Calculated results with some random noise added

crystal	case	theory	remark	binding energy for S_O(0) + v_Hf(-4) → S_O–v_Hf(-4) [eV]
monoclinic HfO2	missing Hf atom beside a S atom occupying an O site	approximate HSE06	S_O–v_Hf can rearrange into a lower defect; v_Hf(-4) may not be converged	2.1